Surrogate-model predictions

Within surrogate r2SCAN+rVV10, a V(110) (Im3̄m)/CdZnTe₂(112) (P4̄m2) [zincblende (110)] junction (remark: this method failed a lab check: work of separation) is found to have a W_sep of 2.01 J m-2.

a VNi₃(112) (I4/mmm)/Gd₃NbO₇(111) (Cmcm) junction was studied in surrogate r2SCAN+rVV10 (remark: this method failed a lab check: work of separation), where its W_sep equals 2.18 J m-2.

Within surrogate r2SCAN+rVV10, a Co₂AlSi₂(112̄0) (P3̄m1)/VP(101̄0) (P6₃/mmc) junction is found to have a W_sep of 2.63 J m-2.

an Er(0001) (P6₃/mmc)/GaN(0001)A (P6₃mc) junction was studied in surrogate r2SCAN+rVV10 (remark: this method failed a lab check: work of separation), where its W_sep equals 4.12 J m-2.

Sc(0001) on Sn-ended Ti2SnC(0001) (211 MAX structure) was studied in surrogate r2SCAN+rVV10 (remark: this method has passed no lab check, and failed one on pairs that react), where its W_sep equals 3.31 J m-2.

Im-3m Fe(110) on P4/mmm MnPt(001) was studied in surrogate r2SCAN+rVV10, where its W_sep equals 4.4 J m-2.

Pm-3m TbZn(111) on P-6m2 MoC(11-20) was studied in surrogate r2SCAN+rVV10, where its W_sep equals 3.73 J m-2.

a B₆As(011̄2) (R3̄m)/PbTiO₃(110) (Pm3̄m) junction was studied in surrogate r2SCAN+rVV10, where its W_sep equals 2.23 J m-2.

an ErMg(110) (Pm3̄m)/Sr₂SnS₄(100) (Ama2) junction was studied in surrogate r2SCAN+rVV10 (remark: this method failed a lab check: work of separation), where its W_sep equals 1.71 J m-2.

a NiSi₂(110) (Fm3̄m)/TiS₃(101̄) (P2₁/m) junction was studied in surrogate r2SCAN+rVV10 (remark: this method failed a lab check: work of separation), where its W_sep equals 1.01 J m-2.

a CdGeAs₂(100) (I4̄2d)/Mg₂NF(001) (I4₁/amd) junction was studied in surrogate r2SCAN+rVV10, where its W_sep equals 0.9 J m-2.

a LaMg₂(111) (Fd3̄m)/Na(111) (Im3̄m) junction was studied in surrogate r2SCAN+rVV10, where its W_sep equals 1.12 J m-2.

a TbMg(100) (Pm3̄m)/Hf₃AlN(021) (Cmcm) junction was studied in surrogate r2SCAN+rVV10, where its W_sep equals 2.81 J m-2.

a CuAu(101) (P4/mmm)/Rb₂HgO₂(001) (I4/mmm) junction was studied in surrogate r2SCAN+rVV10 (remark: this method failed a lab check: work of separation), where its W_sep equals 0.4 J m-2.

a BaSiF₆(112̄0) (R3̄m)/RbLuSe₂(101̄4) (R3̄m) junction was studied in surrogate r2SCAN+rVV10, where its W_sep equals 0.32 J m-2.

Fm-3m Pd(111) on Fm-3m ThO2(111) was studied in surrogate r2SCAN+rVV10 (remark: this method failed a lab check: work of separation), where its W_sep equals 1.34 J m-2.

AgMg(110) on Li-ended LiAlO2(101) (γ-LiAlO2 structure) was studied in surrogate r2SCAN+rVV10 (remark: this method failed a lab check: a work of adhesion's change between two substrates), where its W_sep equals 0.73 J m-2.

a BeSiN₂(010) (Pna2₁)/Ge₂ON₂(010) (Cmc2₁) junction was studied in surrogate r2SCAN+rVV10, where its W_sep equals 3.95 J m-2.

Within surrogate r2SCAN+rVV10, a MgCu₂(111) (Fd3̄m)/GdSb(100) (Fm3̄m) junction is found to have a W_sep of 1.87 J m-2.

Within surrogate r2SCAN+rVV10, a HfW₂(100) (Fd3̄m)/AgIn₅Se₈(001) (P4̄2m) junction (remark: this method failed a lab check: work of separation) is found to have a W_sep of 2.93 J m-2.

a LaMg(100) (Pm3̄m)/ZrC(100) (Fm3̄m) junction was studied in surrogate r2SCAN+rVV10, where its W_sep equals 1.78 J m-2.

Within surrogate r2SCAN+rVV10, Cr(110) on top of W5Si3-structured W₅Si₃(101) (remark: this method has passed no lab check, and failed one on pairs that react) is found to have a W_sep of 3.96 J m-2.

Within surrogate r2SCAN+rVV10, a Zr₂Si(001) (I4/mcm)/NiS(022̄1) (R3m) junction is found to have a W_sep of 4.21 J m-2.

a C(0001) (P6₃/mmc)/TaP(101) (I4₁md) junction was studied in surrogate r2SCAN+rVV10, where its W_sep equals 0.38 J m-2.